Machine-learning estimates for materials that may not exist (not calculations):

SrHf$_3$Mn$_4$Zn$_8$ (Cmcm) was studied in ML-r2SCAN, where its quasi-static Q$_{LSPR}$ (−ε$_1$/ε$_2$) at 633 nm equals 0.12. Ti$_2$Cu$_2$SbC$_2$N (P4/nmm) was studied in ML-r2SCAN, where its reflectance at the local minimum of the reflection spectrum equals 42.6 %. NaNiGeSe$_3$(SeH) (C2/c) was studied in ML-r2SCAN, where its vibrational contribution to the free energy at 1000 K equals -373 meV atom⁻¹. (H$_3$O)$_2$C$_2$O$_2$Sr$_8$ (C2/m) was studied in ML-r²SCAN + spin-orbit coupling, where its conduction-band spin splitting Δ$_c$ equals 0.0 meV. Within ML-r2SCAN, In3Ge2 (P43212) is found to have a product of resistivity and electron mean free path along the most favourable axis of 19.3 ×10⁻¹⁶ Ω m². Cs$_2$NaCo(CN)$_6$ (P2$_1$/c) was studied in ML-r2SCAN, where its r2SCAN gap without SOC equals 5.05 eV. Within ML-r2SCAN, Sc$_5$Ni$_4$Au (P4/mmm) is found to have an elastic stiffness C44 of 45.0 GPa. Within ML-r2SCAN, a neutral vacancy on the Bi sublattice (V$_\text{Bi}$) in triclinic BiTaO$_4$ (Bi-rich) is found to have a defect formation energy without geometry optimisation of 8.6 eV. Sr$_2$AmVO$_6$ (Fm$\bar{3}$m) was studied in ML-r2SCAN, where its cohesive energy of the solid equals 5.76 eV/atom. NbOF3 (Pc) (at 300 K) was studied in ML-r²SCAN+rVV10, where its phonon frequency at which cumulative κ$_{lat}$ reaches 90% of the total equals 459 cm^-1. Within ML-r2SCAN, Mg$_2$GeZn$_2$S$_5$ (I$\bar{4}$m2) (at 300 K) is found to have a percentage share of four-phonon interactions in the scattering of heat-conducting phonons of 12.4. Within ML-r2SCAN, BaBi$_6$MoAu$_2$O$_{16}$ (I$\bar{4}$m2) is found to have a cohesive energy of the solid of 4.15 eV/atom. Within ML-r2SCAN, Ba3Ti2InCu16 (I4/mmm) is found to have an interband imaginary permittivity ε″ at 0.75 eV of 47.7. KSrAgGeS4 (I-4) was studied in ML-r2SCAN, where its average volume per atom equals 24.4 A^3/atom. Within ML-r²SCAN + spin-orbit coupling, RbTlV$_2$O$_6$ (C2/c) is found to have a k-linear conduction-band spin-splitting coefficient of 0.0000 eV Å. NaCrAs2Se6 (C2) was studied in ML-r²SCAN+rVV10 shifted to the HSE06 gap, where its birefringence at 589 nm equals 0.73. Within ML-r2SCAN, Fe9SiMo19 (Cmcm) is found to have a spectral extent of optical hyperbolicity of 0.000 eV. RbSnF$_5$ (P4/mmm) was studied in ML-r2SCAN, where its estimated smallest same-k valence-to-conduction gap with SOC equals 5.63 eV. Within ML-r2SCAN, Sr$_2$RuTaO$_6$ (Fm$\bar{3}$m) is found to have a magnetisation μ$_{0M}$ of 0.103 T. Within ML-r2SCAN, ZnGa$_5$Co$_4$ (I4) is found to have an unscreened Drude plasma frequency ħω_p of 2.86 eV. RbNaTeF6 (P312) (at 300 K) was studied in ML-r2SCAN, where its phonon thermal conductivity for a grain size of 100 nm equals 0.66 W m-1 K-1. ZnC$_2$S$_2$O$_6$F$_6$ (P$\bar{1}$) was studied in ML-r²SCAN+rVV10 and HSE06, where its refractive index (RI) equals 1.477. BaAg2SiSeS3 (P1) was studied in ML-r²SCAN + spin-orbit coupling, where its r²SCAN bandgap including SOC equals 1.17 eV. Within ML-r²SCAN with HSE06 band edges, GaN(10$\bar{1}$0) contacted by Sc$_5$Si$_3$ (remark: this method failed a lab check) is found to have a barrier height Φ$_{Bp}$ of 2.39 eV. Within ML-r²SCAN+rVV10 shifted to the HSE06 gap, Cs$_3$InSe$_3$ (C2/m) is found to have a photovoltaic efficiency limit of a 0.5 μm film from direct optical transitions of 2.8 %. HgGaAlS$_4$ (I$\bar{4}$) was studied in ML-r²SCAN shifted to the HSE06 gap, where its long-wavelength index of refraction equals 2.34. Within ML-r²SCAN with HSE06 band edges, a native B interstitial (B$_\text{i}$) in stillwellite-type BaBAsO$_5$ (in the growth that favours it most) (remark: further charges may be stable) is found to have a defect formation energy at the valence band maximum (q = -1) of 7.61 eV. Within ML-r2SCAN, BaZr(BO$_3$)$_2$ (R$\bar{3}$) (at 300 K) is found to have a percentage share of four-phonon interactions in the scattering of heat-conducting phonons of 26.3. ScPtAl$_2$ (Cmcm) was studied in ML-r2SCAN, where its solar absorptivity of the opaque material equals 43.6 %. Na$_3$Tl$_3$GeO$_8$ (C2/m) was studied in ML-r²SCAN shifted to the HSE06 gap, where its threshold energy for direct absorption of 10 per micrometer equals 3.55 eV. Mn$_5$Pd$_7$ (I4mm) was studied in ML-r2SCAN, where its elastic stiffness C11 equals 216 GPa. Al$_3$V$_5$ZnAg (P4/mmm) was studied in ML-r2SCAN, where its minimum plasma frequency equals 1.46 eV.